Estimated by a model fitted to DFT

At the ML-predicted r²SCAN+rVV10 level, PtS(110)/CuBSe2(101) shows a work of separation of 1.46 J/m².
According to ML-predicted r²SCAN+rVV10, Ti3InN(100)/PbZrO3(001) (remark: this method failed a lab check: work of separation) has a work of separation of 3.11 J/m².
According to ML-predicted r²SCAN+rVV10, Cu2CdGeSe4(001)/LaN(100) has a work of separation of 0.91 J/m².
According to ML-predicted r²SCAN+rVV10, P63/mmc Ti(0001) on P21/c Sr2B2O5(001) (remark: this method failed a lab check: work of separation) has a work of separation of 1.42 J/m².